# Surrogate-model predictions for real and hypothetical materials

With ML-r2SCAN+rVV10, we obtain for Fm-3m LiH(100) with a P4_2/mnm Ti2N(210) overlayer (remark: this method failed a lab check) a work of separation W_sep of 1.5 J m-2.
Calculations on NbReMoW2C12 in Cm with ML-r2SCAN yield a ρ(300 K) of 25 μΩ·cm.
Calculations on NaZn4Si2Sn2N11 in P-42m with ML-r2SCANh yield a static relative permittivity of 10.
Calculations on SrRuPtCr2 in P4/nmm with ML-r2SCAN yield a formation energy of -0.2 eV atom⁻¹.
Calculations on ScGa2AlO6 in C2/c with ML-HSE06 yield a high-frequency dielectric constant of 3.5.
With ML-r2SCAN+rVV10, we obtain for Cs3IBr2 in P-3m1 an electron effective mass m* of 0.4 mₑ.
Calculations on a β-(AlxIn1−x)2O3 (x = 0.75)/β-(InxGa1−x)2O3 (x = 0.125) heterostructure, pseudomorphic on β-Al1.25In0.5Ga0.25O3(010) with an ML model of a dielectric-dependent hybrid + SOC (remark: this method failed a lab check) yield a conduction band discontinuity ΔEc (positive if higher in β-In0.25Ga1.75O3) of -1.0 eV.
With ML-HSE06, we obtain for Zr2SiS2 in P4/nmm an estimated bandgap of 0.0 eV.
With ML-r2SCAN+rVV10, we obtain for amorphous Ta0.15As0.08Sb0.51Se0.26 (remark: a learned potential made the glass) a Young's modulus of 36 GPa.
With ML-r2SCAN with HSE06's shift, we obtain for amorphous Sr0.13Ge0.11Te0.76 (remark: a learned potential made the glass; this method failed a lab check) an estimated Eg (Tauc) of 0.8 eV.
With ML-HSE06 + SOC, we obtain for In0.0625Ga0.9375As0.8125P0.1875/In0.5Ga0.5As on GaAs(001) (remark: this method failed a lab check) a conduction band discontinuity ΔEc (positive if higher in In0.5Ga0.5As) of -0.4 eV.
With ML-r2SCAN+rVV10, we obtain for Cs2CaP2S6 in P2_1/c a compression modulus of 20 GPa.
With ML-r2SCAN+rVV10, we obtain for F-43m ScPdSb(110) with a Pm-3m ScAl3(100) overlayer (remark: this method failed a lab check) a work of separation W_sep of 2.0 J m-2.
Calculations on SnO in R-3m (absolute temperature 300 K) with ML-r2SCAN+U yield a monoisotopic lattice thermal conductivity of 9 W/m-K.
With ML-r2SCAN, we obtain for a neutral missing gallium atom in LaGa6 in Pm-3m (Ga-rich) a defect formation enthalpy ΔHf of 0.2 eV.
Calculations on Y3Rh7Ge4 in C2/m with ML-r2SCAN yield a plasma energy of 2.7 eV.
Calculations on amorphous Ge67Se26Te7 with ML-r2SCAN with HSE06's shift (remark: a learned potential made the glass; this method failed a lab check) yield an estimated Eg (Tauc) of 0.4 eV.
With ML-r2SCAN+rVV10, we obtain for P4mm PbTiO3(100) with a Pm-3n Nb3Te(100) overlayer, fit 2 (remark: this method failed a lab check) a work of separation W_sep of 2.4 J m-2.
Calculations on monolayer WS2/Ca2N with ML-r2SCAN+rVV10 yield a work of separation without relaxation of 1.4 J m-2.
Calculations on MgSc2HfS6 in R3 with ML-r2SCAN yield a modulus of elasticity in shear of 39 GPa.
Calculations on amorphous Zr0.38P0.3Ta0.27Ge0.05O2.285 with ML-r2SCAN with HSE06's shift (remark: a learned potential made the glass; this method failed a lab check) yield an estimated Eg (Tauc) of 5.1 eV.
Calculations on amorphous Ir0.82P0.18 with ML-r2SCAN (remark: a learned potential made the glass) yield an energy of formation ΔEf of 0.0 eV atom⁻¹.
Calculations on an In0.25Ga0.75As0.9375P0.0625/ZnS1−xSex (x = 0.6875) heterostructure, pseudomorphic on GaAs(110) with ML-HSE06 + SOC (remark: this method failed a lab check) yield a valence band discontinuity ΔEv (positive if higher in In0.25Ga0.75As0.9375P0.0625) of 1.2 eV.
Calculations on ScAu3O6 in C2/m with ML-r2SCAN+rVV10 yield an electron effective mass m* of 1.3 mₑ.
With ML-r2SCAN+D4, we obtain for a (10-1) slab of As4O10 in P-1 an E_surf of 0.6 J m-2.
Calculations on P2AuAl6 in I4/mcm with ML-r2SCAN yield a compression modulus of 96 GPa.
Calculations on a film of Re2P on AlSb(001) with ML-r2SCAN yield an interfacial energy of 1.3 J m-2.
Calculations on P-3m1 Nd2O3(01-11) with a Fm-3m Au(111) overlayer, fit 2 with ML-r2SCAN+rVV10 (remark: this method failed a lab check) yield a work of separation W_sep of 0.9 J m-2.
With ML-HSEsol, we obtain for RbZnPuTe3 in Cmcm a static relative permittivity of 12.
Calculations on a nitrogen-on-oxygen substitution in SrCa2O3 in P-3m1 with ML-r2SCAN with HSE06 band edges (remark: further charges may be stable) yield a (0/1+) charge transition level above the VBM of 1.2 eV.
Calculations on MgZrZn10Pt12 in Immm with ML-r2SCAN yield a ρ(300 K) of 9 μΩ·cm.
Calculations on CoGa(BiO3)2 in R-3 with ML-r2SCAN yield a formation energy of -1.4 eV atom⁻¹.